Approximate values: calculated results with some random noise added.

Applied to monolayer GaSe on Cd(10-10), approximate r2SCAN+rVV10 gives the work of adhesion W_adh for rigid separation as about 0.9 J m⁻².
If approximate r2SCAN (Ansatz, on VASP's structure, k points: 4) is used for a-Ti0.33Si0.67/Si interface model 3 with As_Si in plane 4 (site 1, 4 Si in the first shell), the resulting segregation energy relative to the bulk is -0.25 eV.
Estimated (2+/+) level relative to the valence band maximum for B on Si's site next to C on N's site in beta-Si3N4 (P63/m) (approximate DFT (r2SCAN)): about -1.46 eV.
For a system consisting of AlAs0.125Sb0.875/In0.8125Ga0.1875As on InAs(001), the approximate HSE06+SOC CBO (In0.8125Ga0.1875As − AlAs0.125Sb0.875) is -1.35 eV.
Our approximate dielectric-dependent hybrid+SOC estimate of the CBO (β-AlGaO3 − β-Al0.75In0.25GaO3) for the junction between β-Al0.75In0.25GaO3 and β-AlGaO3, strained to β-Al0.75In0.25GaO3 (−201) is about 0.23 eV.
Note on Zn in place of Al or Ga at the interface of Al0.25Ga0.75N on GaN(0001) (2.85×10¹⁴ per cm²): dopant energy on the Al sublattice deep inside Al0.25Ga0.75N, relative to the primary interface site with approximate DFT (r2SCAN) is about 0.07 eV.
The approximate DFT (r2SCAN) result for the energy difference ΔE for Ge-site substitution in the first Ge atomic layer, measured from the main interface site of the Si0.5Ge0.5/Ge(001) heterojunction with an interfacial Ge or Si atom replaced by S (1.55×10¹⁴ per cm²) (remark: the alloy is an ordered stand-in) is about 0.23 eV.
Here the relative energy E_rel at the arsenic site in the 4th atomic plane of GaAs (main interface site as reference) for Bi in place of As at the interface of Al0.25Ga0.75As on GaAs(001) (1.56×10¹⁴ per cm²) is given by approximate hybrid DFT (HSE06) as 0.07 eV.
Density functional theory with approximate HSE06+SOC puts the VBO (In0.25Ga0.75As0.8125Sb0.1875 − GaAs0.4375Sb0.5625) for the junction between In0.25Ga0.75As0.8125Sb0.1875 and GaAs0.4375Sb0.5625, strained to InP (001) at about -0.23 eV.
Approximate hybrid DFT (HSE06) (+/-) level's depth below the conduction band minimum for Hf on In's site next to a vacancy of Zn in InGaZnO4 (P2/m, an ordered alloy) (remark: the host may rearrange around Hf_In–v_Zn(+1)): 2.3 eV.
The energy difference ΔE for Si-site substitution in bulk-like Si, measured from the main interface site that approximate DFT (r2SCAN) assigns to Si0.5Ge0.5 on (110) Si with In substitution for either Ge or Si at the interface (1.19×10¹⁴ per cm²) (remark: the alloy is an ordered stand-in) is about 0.2 eV.
Here the (0 0 1) in-plane migration barrier for diffusion of interstitial antimony in BN (#194, hexagonal, singly positive, unpaired electrons: 2) is given by approximate DFT (r2SCAN) as about 0.33 eV.
The predicted E_b (positive means attraction) for neutral pair from neutral constituents for a substitutional lanthanum impurity at the zirconium site neighboring a substitutional lanthanum impurity at the zirconium site (LaZr–LaZr) in ZrSiO4 (#141), using approximate hybrid DFT (HSE06), is 0.01 eV.
If you need the segregation energy from bulk GaN for Sn in place of Ga or In at the interface of In0.25Ga0.75N on GaN(0001) (0.95×10¹⁴ per cm²), approximate DFT (r2SCAN) gives -0.3 eV.
The approximate DFT (r2SCAN) result for the segregation energy from bulk Si0.75Ge0.25 of Si0.75Ge0.25 on (110) Si with Sb substitution for either Ge or Si at the interface (1.19×10¹⁴ per cm²) (remark: the alloy is an ordered stand-in) is about 0.01 eV.
Modelling diffusion of interstitial hydrogen in HfO2 (#29, polar orthorhombic, singly negative) with approximate DFT (r2SCAN), one finds that the diffusion barrier in the (0 1 0) plane (upper limit) is about 1.7 eV.
Here the CBO (ZrSeS − Mo0.75W0.25Se2) for the 2D heterostructure ZrSeS/Mo0.75W0.25Se2 is given by approximate r2SCAN+rVV10 with HSE06 band edges as -1.05 eV.
